Task: estimate the ML-r2SCAN+rVV10 result for glassy Ga-Nb-Si-Al-O (cation ratio Ga:Nb:Si:Al = 54:20:15:11) (remark: a learned potential made the glass).
Answer: formation energy per atom -2.5 eV atom⁻¹